# ML estimates for possibly hypothetical materials

Crystal & Space group & Case & Functional & Remark & Result \\
\hline
CaAl$_{2}$ on top of ZnO(0001) & - & - & ML-r²SCAN with HSE06 band edges & this method failed a lab check & electron injection barrier -0.50 eV \\
Cs2BrF5 & P21/m & (100) surface & ML-DFT (r2SCAN) & - & E$_{surf}$ 0.14 J/m2 \\
TiN(001) on TiB(210) (FeB structure) & - & - & ML-r²SCAN+rVV10 & this method failed a lab check & work of separation (WoS) 2.33 J/m2 \\
ordered YIn$_{0.5}$Ga$_{0.5}$Se$_{3}$ & Aea2, orthorhombic & - & ML-r²SCAN+rVV10 & - & conduction-band effective mass 0.62 m_e \\